Calculated results with some random noise added

* monoclinic HfO2, N on the O sublattice directly beside the Nb-on-Hf substitution: approximate HSE06 complex binding energy for total charge +3 -0.1 eV
* monoclinic ZrO2, Sr substituting for Zr next to Ti replacing a Zr atom: approximate HSE06 pair binding energy (Sr_Zr(-2) + Ti_Zr(-1) → Sr_Zr–Ti_Zr(-3)) 0.08 eV